Estimates for ideal, clean interfaces

According to ML-predicted r2SCAN+rVV10, P63/mmc Ru(10-10) on I4mm Pb2ZrTiO6(110) [perovskite (100)] (remark: this method failed a lab check: work of separation) has an interfacial work of separation of 2.13 J m-2.

According to ML-predicted r2SCAN+rVV10, CuAu (101) [P4/mmm]/Ru2B3 (10-12) [P6_3/mmc] has an interfacial work of separation of 3.32 J m-2.

At the ML-predicted r2SCAN+rVV10 level, Pm-3m NbRh3(100) on Pnma PtGe(001) shows an interfacial work of separation of 3.64 J m-2.

At the ML-predicted r2SCAN+rVV10 level, InGaAs2 (100) [P-4m2] [zincblende (110)]/Cu2ZnSiTe4 (110) [I-42m] shows an interfacial work of separation of 0.75 J m-2.

According to ML-predicted r2SCAN+rVV10, LaRh (001) [Cmcm]/ditungsten boride (001) [I4/mcm] has an interfacial work of separation of 3.32 J m-2.

At the ML-predicted r2SCAN+rVV10 level, LiPd (0001) [P-6m2]/gallium nitride (0001)A [P6_3mc] (remark: this method failed a lab check: work of separation) shows an interfacial work of separation of 3.5 J m-2.

According to ML-predicted r2SCAN+rVV10, Pt3Sn(111) on Ta-ended TaN(0001) (ε-TaN structure) (remark: this method has passed no lab check, and failed one on pairs that react) has an interfacial work of separation of 5.37 J m-2.

According to ML-predicted r2SCAN+rVV10, beryllium fluoride (10-11) [P3_121]/silver bromide (110) [Fm-3m] has an interfacial work of separation of 0.37 J m-2.